* β-(InxGa1−x)2O3 (x = 0.125)/β-AlInxGa1−xO3 (x = 0.25) heterojunction (substrate: β-Al1.5In0.25Ga0.25O3(001)): an ML model of a dielectric-dependent hybrid+SOC (remark: this method failed a lab check) CBO (second layer − the first layer) 0.73 eV
* NaTaxNb1−xO3 (x = 0.25)/NaNbO3 heterojunction (substrate: SrTiO3(001)): an ML model of a dielectric-dependent hybrid+SOC (remark: this method failed a lab check) CBO (second layer − the first layer) -0.11 eV